compound & symmetry & functional & static dielectric constant \\
\hline
Rb$_3$AsF$_6$ & No. 146 & ML-DFT-r2SCAN & 8 \\
gallium vanadate (GaVO$_4$) & No. 12 & ML-DFT-HSE06 & 24 \\
ThCe$_3$O$_8$ & No. 121 & ML-PBE0 & 35 \\
ZnAlAsS & No. 160 & ML-r2SCAN and r2SCAN+rVV10 & 10 \\
Al3In2Si3N9 & Cm & ML-DFT-r2SCAN & 9 \\
Y$_2$Ag$_3$ScTe$_6$ & No. 12 & ML-r2SCAN and r2SCAN+rVV10 & 21 \\
SrCoO$_2$ & No. 63 & ML-r2SCANh & 14 \\
BeSnS$_2$ & No. 122 & ML-DFT-r2SCAN & 23 \\
LiCaAsO$_4$ & No. 159 & ML-DFT-r2SCAN & 8 \\
Mn$_3$TiO$_8$ & No. 6 & ML-r2SCAN+U, with HSE06's ε∞ & 19 \\
La$_3$YIn$_2$O$_{12}$ & No. 160 & ML-r2SCAN+U and HSE06 & 15 \\
LiPb2ClO6 & P21/c & ML-DFT-r2SCAN & 40 \\
Tb$_3$CuSiSe$_7$ & No. 173 & ML-DFT-r2SCAN & 16 \\
LiCa$_6$ZnPPt$_3$O$_{16}$ & No. 33 & ML-DFT-r2SCAN & 14 \\
La$_2$GeO$_4$(CN$_2$) & No. 2 & ML-r2SCANh & 14 \\
NiAsF5 & P-1 & ML-r2SCAN+U and HSE06 & 7 \\
La$_{10}$Cu$_7$O$_{22}$ & No. 65 & ML-r2SCAN+U, with HSE06's ε∞ & 25 \\
Rb$_4$CoPdSe$_4$ & No. 72 & ML-r2SCAN+rVV10 and HSE06 & 9 \\
MgTaNbO$_6$ & No. 113 & ML-DFT-r2SCAN & 65 \\
K$_4$Mn$_3$Sb$_2$O$_{10}$ & No. 2 & ML-r2SCAN+U, with HSE06's ε∞ & 11 \\
NaAl$_5$Ga$_2$S$_2$I$_{14}$ & No. 2 & ML-r2SCAN and r2SCAN+rVV10 & 7 \\
monoclinic CH3CoNa3O7P2 & #11 & ML-r2SCAN+rVV10 and HSE06 & 5.5 \\
scandium tellurate (Sc$_2$TeO$_6$) & No. 15 & ML-r2SCANh & 16 \\
Ge15Bi4Te12PtSe10 & Pnnm & ML-r2SCAN and r2SCAN+rVV10 & 60 \\
Li4Cd5Sn4TeSe10 & P21/c & ML-r2SCAN and r2SCAN+rVV10 & 22 \\
LaSF & P-6m2 & ML-DFT-r2SCAN & 17 \\
Ga2TeS2 & I41md & ML-r2SCANh & 8 \\
Rb$_2$WF$_6$ & No. 12 & ML-r2SCAN+U+rVV10 and HSE06 & 5.9 \\
Y$_3$Mg$_{16}$BiO$_{22}$ & No. 12 & ML-r2SCAN+U and HSE06 & 18 \\
Cd$_2$Be$_2$Te$_3$Se & No. 5 & ML-r2SCAN and r2SCAN+rVV10 & 10 \\
barium aluminate (BaAl$_2$O$_4$) & No. 19 & ML-DFT-HSE06 & 11 \\
NaLa(CeO$_3$)$_2$ & No. 26 & ML-DFT-r2SCAN & 28 \\